Estimated by a model fitted to DFT

According to estimated hybrid DFT (HSE06), interstitial Fe next to interstitial Ni in monoclinic HfO2 (P21/c) has an E$_b$ (positive if bound) for ($\mathrm{Fe_{i}}$–$\mathrm{Ni_{i}}$)$^{2-}$ formed from $\mathrm{Fe_{i}}^{-}$ + $\mathrm{Ni_{i}}^{-}$ of 0.68 eV.
According to surrogate hybrid DFT (HSE06), a calcium substitutional on aluminum next to a lithium substitutional on aluminum in sapphire (aluminum(III) oxide) has an E$_b$ (positive if bound) for ($\mathrm{Ca_{Al}}$–$\mathrm{Li_{Al}}$)$^{2-}$ formed from $\mathrm{Ca_{Al}}^{-}$ + $\mathrm{Li_{Al}}^{-}$ of 0.25 eV.
According to surrogate hybrid DFT (HSE06), a sulfur substitutional on nitrogen next to an yttrium substitutional on boron in c-boron nitride has an E$_b$ (positive if bound) for Fermi energy at the conduction band edge of 0.2 eV.
According to surrogate hybrid DFT (HSE06), a beryllium substitutional on silicon next to a nitrogen interstitial in 4H-carborundum has an E$_b$ (positive if bound) for Fermi energy at the conduction band edge of -0.14 eV.
At the ML-hybrid DFT (HSE06) level, Be on Ga's site next to Cd on Ga's site in β-Ga2O3 (C2/m) shows an E$_b$ (positive if bound) for ($\mathrm{Be_{Ga}}$–$\mathrm{Cd_{Ga}}$)$^{-}$ formed from $\mathrm{Be_{Ga}}^{0}$ + $\mathrm{Cd_{Ga}}^{-}$ of 0.28 eV.
According to ML-predicted hybrid DFT (HSE06), a barium substitutional on zinc next to a tantalum substitutional on zinc in zinc monoxide (ZnO) has an E$_b$ (positive if bound) for ($\mathrm{Ba_{Zn}}$–$\mathrm{Ta_{Zn}}$)$^{3+}$ formed from $\mathrm{Ba_{Zn}}^{0}$ + $\mathrm{Ta_{Zn}}^{3+}$ of 0.11 eV.